{"formula": "Ru (0001)/orthorhombic perovskite-structured CaSnO3 (001) interface", "xc": "ML-r2SCAN+rVV10 with HSE06 band edges", "Schottky barrier height for electrons [eV]": 0.74}
{"formula": "Zr4P5O14F13", "sg": "P4_2/mcm, tetragonal", "xc": "ML-r2SCAN+rVV10", "ΔEf [eV/atom]": -3.16}
{"formula": "Al (001)/orthorhombic perovskite-structured NaTaO3 (120) interface", "xc": "ML-r2SCAN+rVV10", "remark": "this method failed a lab check", "work of interfacial separation per unit area [J/m²]": 0.88}
{"formula": "CsTlCaBr6", "sg": "P312, trigonal", "xc": "ML-r2SCAN+rVV10", "predicted energy band gap [eV]": 2.11}
{"formula": "PdO2", "sg": "Pa-3, cubic", "case": "(100) surface plane", "xc": "ML-BEEF-vdW, on RPBE's structures", "BEEF-vdW oxygen adsorption energy E_ads [eV]": 2.92}
{"formula": "orthorhombic GdFeO3", "case": "(121) surface plane", "xc": "ML-r2SCAN+U", "valence band maximum below the vacuum level [eV]": 5.92}
{"formula": "melt-quenched amorphous La0.56W0.31Hf0.13Ox", "xc": "ML-r2SCAN", "remark": "a learned potential made the glass", "low-frequency dielectric constant": 19.0}
{"formula": "La(001) on PtSi(011) (MnP structure)", "xc": "ML-r2SCAN+rVV10", "remark": "this method failed a lab check", "work of interfacial separation per unit area [J/m²]": 3.16}
{"formula": "orthorhombic TaB (001) contact on cubic GaP (110)", "xc": "ML-r2SCAN+rVV10 with HSE06 band edges", "remark": "this method failed a lab check", "Schottky barrier height for electrons [eV]": 1.22}
{"formula": "PbFe2N2", "sg": "I4/mmm, tetragonal", "xc": "ML-r2SCAN", "plasma frequency [eV]": 2.64}
{"formula": "Ti3NbTa4N8", "sg": "Pm, monoclinic", "xc": "ML-r2SCAN", "shear modulus of elasticity [GPa]": 195}
{"formula": "YSc3Cu2", "sg": "Pmc2_1, orthorhombic", "xc": "ML-r2SCAN, quasi-harmonic to first order", "r²SCAN orientation-averaged coefficient of linear thermal expansion at 300 K [ppm/K]": 11.0}
{"formula": "TiNb3O6", "sg": "R-3", "case": "at 300 K", "xc": "ML-r2SCAN+U", "monoisotopic lattice thermal conductivity [W/(m·K)]": 11.9}
{"formula": "Zn (0001)/ZrSe2 monolayer contact", "xc": "ML-r2SCAN+rVV10 with HSE06 band edges", "remark": "this method failed a lab check", "Schottky barrier height for electrons [eV]": 0.25}
{"formula": "C13H12I2F4SPb", "sg": "P-1, triclinic", "xc": "ML-r2SCAN+rVV10", "electron band mass [m_0]": 2.9}
{"formula": "bilayer Mn2NiSe4", "xc": "ML-r2SCAN+rVV10", "remark": "this method failed a lab check", "separation work [J/m²]": 0.471}
{"formula": "melt-quenched amorphous ZnHfOx (Zn:Hf = 82:18)", "xc": "ML-r2SCAN+rVV10", "remark": "a learned potential made the glass", "Young's modulus of elasticity [GPa]": 98}
{"formula": "TaSn2CSN", "sg": "Imm2, orthorhombic", "case": "(100) surface plane", "xc": "ML-r2SCAN", "electron work function [eV]": 4.37}
{"formula": "interface between YPb3 and GaN (000-1)", "xc": "ML-r2SCAN with HSE06 band edges", "remark": "this method failed a lab check", "Schottky barrier height for electrons [eV]": 0.59}
{"formula": "Na3Sc3CrO8", "sg": "R-3m, rhombohedral", "xc": "ML-r2SCAN", "ΔEf [eV/atom]": -2.92}
{"formula": "hexagonal K3P (0001) deposited on rhombohedral GeSb2Te4 (0001), lattice match 2", "xc": "ML-r2SCAN+rVV10 with HSE06 band edges", "valence band step from the substrate to the film [eV]": 0.12}
{"formula": "CaGa2Ta2N6", "sg": "I4/mmm, tetragonal", "xc": "ML-r2SCAN", "static dielectric constant κ": 41.6}
{"formula": "melt-quenched amorphous Ti0.68Pb0.32Ox", "xc": "ML-r2SCAN", "remark": "a learned potential made the glass", "low-frequency dielectric constant": 29.5}
{"formula": "melt-quenched amorphous silicon magnesium scandium oxynitride (Si0.7Mg0.16Sc0.14O1.4N0.247)", "xc": "an ML model of a learned potential", "specific mass [g/cc]": 2.66}